Properties predicted by machine learning for possibly hypothetical materials (not simulated directly)

ML-r2SCAN run on Mg2In3Pb2I4Cl7 in P21/c, (10-1) surface finished: E_surf = 0.1 J/m^2
ML-r2SCAN+rVV10 run on amorphous W47Ta44P9 oxide (remark: a learned potential made the glass) finished: tensile modulus = 53 GPa
ML-r2SCAN+rVV10 run on Rb3Mg2US6 in C2/m finished: effective mass of electrons = 7 m0
ML-r2SCAN run on NaGdTiO4 in P-421m finished: static ε_r = 30
ML-r2SCAN run on Mo9Po26 in Cm finished: ion-clamped dielectric constant (r²SCAN) = 21
ML-r2SCAN run on LiAl4O5(OH)3 in Pm finished: static ε_r = 10
ML-r2SCAN+rVV10 run on (0001)-oriented ZrTeS surface in P-3m1 finished: electron work function = 5.3 eV
ML-HSE06 run on lanthanum niobium oxide (LaNbO4) in C2/c, (110) slab, from the bulk band edges finished: valence band maximum below the vacuum level = 5.9 eV